amorphous Se48Te52 by ML-r2SCAN+rVV10 (remark: a learned potential made the glass) → mass density (ρ) 5.19 g/cc
RaCl2 (Pnna) by ML-r2SCAN+rVV10 (remark: without LO-TO splitting) → highest-frequency Γ mode without LO–TO splitting 195 cm⁻¹